Output of a DFT surrogate (not calculations):

According to ML-r²SCAN+rVV10, P63/mmc Al5C3N (0001) covered by P4/mmm PdHg (101) (remark: this method failed a lab check) has an ideal work of separation (W_sep) of 1.0 J/m².

According to ML-r²SCAN+rVV10, P4/mbm Ta3B2 (111) covered by P42/mnm RuO2 (101), fit 2 (remark: this method failed a lab check) has an ideal work of separation (W_sep) of 4.8 J/m².

At the ML-r²SCAN+rVV10 level, P21/m MoTe2 (001) covered by Pm-3m NbIr3 (111) (remark: this method failed a lab check) shows an ideal work of separation (W_sep) of 1.7 J/m².

At the ML-r²SCAN+rVV10 level, I4/mmm Ba4As2O(110) on P21/c CaTiSiO5(100) (remark: this method failed a lab check) shows an ideal work of separation (W_sep) of 0.6 J/m².

At the ML-r²SCAN+rVV10 level, P42/mnm SnO2 (110) covered by P6/mmm ThIr5 (0001) (remark: this method failed a lab check) shows an ideal work of separation (W_sep) of 2.3 J/m².

At the ML-r²SCAN+rVV10 level, Cmcm CaTi2O4 (001) covered by P-3m1 PtSe2 (0001) (remark: this method failed a lab check) shows an ideal work of separation (W_sep) of 1.3 J/m².

At the ML-r²SCAN+rVV10 level, Fd-3m MgRh2O4 (110) covered by Pnma Ni2Si (100) (remark: this method failed a lab check) shows an ideal work of separation (W_sep) of 3.3 J/m².

According to ML-r²SCAN+rVV10, Im-3m Ta(110) on R-3m NaInS2(10-11) (remark: this method failed a lab check) has an ideal work of separation (W_sep) of 2.6 J/m².